At the ML-r2SCAN with HSE06 band edges level, AlGaN$_{2}$(000$\bar{1}$) with an YIr overlayer (remark: this method failed a lab check) shows an electron barrier of 2.0 eV.
At the ML-r2SCAN with HSE06 band edges level, Si(001) with a PdCu overlayer, with interfacial Ga (remark: this method failed a lab check) shows an electron barrier of 0.6 eV.
According to ML-r2SCAN with HSE06 band edges, H-terminated diamond(111) with an Au$_{2}$Ga overlayer (remark: this method failed a lab check) has an electron barrier of 4.8 eV.
At the ML-r2SCAN with HSE06 band edges level, Si(111) with a Mo$_{3}$S$_{4}$ overlayer, with interfacial Ir (remark: this method failed a lab check) shows an electron barrier of 0.5 eV.
At the ML-r2SCAN with HSE06 band edges level, LaC2 on 4H-SiC(0001) (remark: this method failed a lab check) shows an electron barrier of 1.1 eV.
According to ML-r2SCAN with HSE06 band edges, α-Ga$_{2}$O$_{3}$(0001) with an AuSn overlayer (remark: this method failed a lab check) has an electron barrier of 1.4 eV.
At the ML-r2SCAN with HSE06 band edges level, In$_{2}$AsP(001) with a Ta$_{2}$C overlayer (remark: this method failed a lab check) shows an electron barrier of -0.1 eV.
At the ML-r2SCAN with HSE06 band edges level, BAs(001) with a Zr$_{3}$In overlayer (remark: this method failed a lab check) shows an electron barrier of 1.0 eV.
According to ML-r2SCAN with HSE06 band edges, AlGaN$_{2}$(000$\bar{1}$) with an Ag$_{3}$Sn overlayer (remark: this method failed a lab check) has an electron barrier of 2.8 eV.
At the ML-r2SCAN with HSE06 band edges level, InAlP$_{2}$(001) with a ScNi$_{2}$Ga overlayer (remark: this method failed a lab check) shows an electron barrier of 0.8 eV.
According to ML-r2SCAN with HSE06 band edges, ZnO(0001) with a CaSi overlayer (remark: this method failed a lab check) has an electron barrier of -0.8 eV.
At the ML-r2SCAN with HSE06 band edges level, Si(111) with an YPt$_{2}$ overlayer (remark: this method failed a lab check) shows an electron barrier of 0.6 eV.
At the ML-r2SCAN with HSE06 band edges level, ZnO(0001) with an YB$_{12}$ overlayer (remark: this method failed a lab check) shows an electron barrier of -0.7 eV.
At the ML-r2SCAN with HSE06 band edges level, 4H-SiC(0001) with a ScRh$_{3}$ overlayer (remark: this method failed a lab check) shows an electron barrier of 1.4 eV.
At the ML-r2SCAN with HSE06 band edges level, GaN(000$\bar{1}$) with an YIn overlayer (remark: this method failed a lab check) shows an electron barrier of 0.5 eV.
According to ML-r2SCAN with HSE06 band edges, BAs(110) with a Ti$_{3}$SiC$_{2}$ overlayer (remark: this method failed a lab check) has an electron barrier of 1.4 eV.